formula  space group  method  estimated derivative of the band gap with respect to ln V [eV]
Pt(O2)2F2  Pca21  ML-r2SCAN+rVV10  0.20
Fe2Mo2O9  P2  ML-r2SCAN+U  0.41
Be₂VN₃  #15  ML-r2SCAN  1.05
Cu₂MgSiTeSe₃  #8  ML-r2SCAN+rVV10  -3.95
Ba₂AlCrSe₅  #36  ML-r2SCAN+rVV10  -0.13
LiCrGaFe₃O₈  #8  ML-r2SCAN  1.65
SbAsSeS₂  #62  ML-r2SCAN  0.41
CaHf(PO₄)₂  #147  ML-r2SCAN  -0.01
Cu(PH₃)₂Cl₂  #63  ML-r2SCAN+rVV10  1.44
C₉H₈InN₅O₃S₂  #4  ML-r2SCAN+rVV10  0.99
InTaO3  R-3  ML-r2SCAN+U  6.30
AgMg2InO4  Cm  ML-r2SCAN+rVV10  -2.59
Al₄Zn₃Fe₂Te₁₂O₃₆  #123  ML-r2SCAN+U  -0.34
Sr3AsN  P2  ML-r2SCAN+rVV10  -1.00
Cs₂Fe₂Sb₂Se₅  #2  ML-r2SCAN+rVV10  0.50
BaLaAgSeS₂  #63  ML-r2SCAN+rVV10  0.21
NaNO₃  #12  ML-r2SCAN  -0.14
BeAl₂GeS₆  #1  ML-r2SCAN  1.03
Ba₂BiGaO₅  #4  ML-r2SCAN+U  0.72
Sn₆H₈PdN₃O₂  #176  ML-r2SCAN+rVV10  2.50
Tl₃V₂Cl₉  #217  ML-r2SCAN+U+rVV10  1.26
BaHfSnO₆  #1  ML-r2SCAN  -1.21
Ba₂Sc₃AlO₈  #12  ML-r2SCAN  -0.69
ZnP₂O₃Cl₂  #62  ML-r2SCAN+rVV10  0.75
ordered Zn₀.₅Cd₀.₅S  #115  ML-r2SCAN  -3.13
Ba2SrCu3Sb3Se9  P1  ML-r2SCAN+rVV10  1.32
Y2CaPtO6  P21/c  ML-r2SCAN  -2.77
Sn₄O₂IBrF₂  #53  ML-r2SCAN  2.76
Ca2ZnSb2As2P2  Pmmn  ML-r2SCAN+rVV10  1.49
Y₂AgAuS₄  #15  ML-r2SCAN+rVV10  3.78
KNaInNbO₅  #129  ML-r2SCAN  -2.19
C25H31N2Rh  P1  ML-r2SCAN+rVV10  0.04